{"formula": "WP2 on CdS(000-1)", "xc": "ML-r²SCAN with HSE06 band edges", "remark": "this method failed a lab check", "Schottky barrier Φ_n [eV]": 0.54}
{"formula": "VIr/Ge(111)", "xc": "ML-r²SCAN with HSE06 band edges", "remark": "this method failed a lab check", "Schottky barrier Φ_n [eV]": 0.61}
{"formula": "TiCu2Al/In2AsP(110)", "xc": "ML-r²SCAN with HSE06 band edges", "remark": "this method failed a lab check", "Schottky barrier Φ_n [eV]": -0.21}
{"formula": "Cr3Si/GaSb(110)", "xc": "ML-r²SCAN with HSE06 band edges", "remark": "this method failed a lab check", "Schottky barrier Φ_n [eV]": 0.29}
{"formula": "ScB12/CdZnTe2(001)", "xc": "ML-r²SCAN with HSE06 band edges", "remark": "this method failed a lab check", "Schottky barrier Φ_n [eV]": 0.57}
{"formula": "Ta5Sb4/SiGe(001)", "xc": "ML-r²SCAN with HSE06 band edges", "remark": "this method failed a lab check", "Schottky barrier Φ_n [eV]": 0.70}
{"formula": "Mo2S3 on Si(001)", "xc": "ML-r²SCAN with HSE06 band edges", "remark": "this method failed a lab check", "Schottky barrier Φ_n [eV]": 0.41}
{"formula": "SrVO3/BeTe(001)", "xc": "ML-r²SCAN with HSE06 band edges", "remark": "this method failed a lab check", "Schottky barrier Φ_n [eV]": 2.26}
{"formula": "Rh2Sb/SiGe(110)", "xc": "ML-r²SCAN with HSE06 band edges", "remark": "this method failed a lab check", "Schottky barrier Φ_n [eV]": 0.75}
{"formula": "Mo5Si3/InGaP2(110)", "xc": "ML-r²SCAN with HSE06 band edges", "remark": "this method failed a lab check", "Schottky barrier Φ_n [eV]": 0.76}
{"formula": "NiGe/β-Ga2O3(100)", "xc": "ML-r²SCAN with HSE06 band edges", "remark": "this method failed a lab check", "Schottky barrier Φ_n [eV]": 0.55}
{"formula": "BeAu/Si(110)", "xc": "ML-r²SCAN with HSE06 band edges", "remark": "this method failed a lab check", "Schottky barrier Φ_n [eV]": 0.66}
{"formula": "CuTe/AlSb(001)", "xc": "ML-r²SCAN with HSE06 band edges", "remark": "this method failed a lab check", "Schottky barrier Φ_n [eV]": 1.02}
{"formula": "PtAl2/4H-SiC(0001)", "xc": "ML-r²SCAN with HSE06 band edges", "remark": "this method failed a lab check", "Schottky barrier Φ_n [eV]": 1.58}
{"formula": "ErBi/AlN(000-1)", "xc": "ML-r²SCAN with HSE06 band edges", "remark": "this method failed a lab check; 4f levels left out", "Schottky barrier Φ_n [eV]": 2.24}
{"formula": "OsO2/InAs(001)", "xc": "ML-r²SCAN with HSE06 band edges", "remark": "this method failed a lab check", "Schottky barrier Φ_n [eV]": -0.33}
{"formula": "YSn3/In2AsP(110)", "xc": "ML-r²SCAN with HSE06 band edges", "remark": "this method failed a lab check", "Schottky barrier Φ_n [eV]": -0.19}
{"formula": "WNi4/Ge(111)", "xc": "ML-r²SCAN with HSE06 band edges", "remark": "this method failed a lab check", "Schottky barrier Φ_n [eV]": 0.63}
{"formula": "BaGe/GaN(0001)", "xc": "ML-r²SCAN with HSE06 band edges", "remark": "this method failed a lab check", "Schottky barrier Φ_n [eV]": 0.37}
{"formula": "Y2In/AlGaN2(000-1)", "xc": "ML-r²SCAN with HSE06 band edges", "remark": "this method failed a lab check", "Schottky barrier Φ_n [eV]": 1.83}
{"formula": "Sc3In/6H-SiC(000-1)", "xc": "ML-r²SCAN with HSE06 band edges", "remark": "this method failed a lab check", "Schottky barrier Φ_n [eV]": 0.69}
{"formula": "IrGa on BeTe(001)", "xc": "ML-r²SCAN with HSE06 band edges", "remark": "this method failed a lab check", "Schottky barrier Φ_n [eV]": 1.82}
{"formula": "Pt3Pb/O-terminated diamond(111)", "xc": "ML-r²SCAN with HSE06 band edges", "remark": "this method failed a lab check", "Schottky barrier Φ_n [eV]": 3.51}
{"formula": "OsO2/InGaP2(110)", "xc": "ML-r²SCAN with HSE06 band edges", "remark": "this method failed a lab check", "Schottky barrier Φ_n [eV]": 0.80}